# Surrogate-model predictions for known or invented materials (not first-principles results)

compound & functional & remark & unrelaxed work of separation [J m-2] \\
\hline
Al3Ir on amorphous ZrO2 & ML-r²SCAN & a learned potential made the glass & 2.27 \\